Crystal & Space group & System & Functional & Remark & Result \\
\hline
tetragonal Ni$_{9}$CuSn$_{2}$ & P4/mmm & Ni_Sn + Sn_Ni antisite pair, charge: 0 & ML-r²SCAN & - & E$_{f}$ (close antisite pair) 0.48 eV \\
amorphous AlSiO$_{x}$N$_{y}$ (Al:Si = 61:39, O:N = 72:28) & - & - & an ML model of a learned potential & - & density 2.82 g/cm3 \\
β-Ga$_{2}$O$_{3}$(001) with a VNi$_{3}$ overlayer & - & - & ML-r2SCAN with HSE06 band edges & this method failed a lab check & electron injection barrier 0.23 eV \\
amorphous SiO$_{2}$–HfO$_{2}$ dielectric stack incorporating a layer of Na–Po–O with cation fractions of 75% Na and 25% Po & - & - & ML-r²SCAN & a learned potential made the glass; this method failed a lab check; the HfO2 is largely crystalline & threshold voltage shift -1.485 V \\